Estimated by a model fitted to DFT

Task: estimate the ML-r2SCAN+rVV10 result for the cubic ThTe(100)/orthorhombic CuSe<sub>2</sub>(010) interface.
Answer: work of separation 4.6 J/m²

Task: estimate the ML-r2SCAN+rVV10 result for P63/mmc CuS(0001) on Fm-3m TaN(100).
Answer: work of separation 2.2 J/m²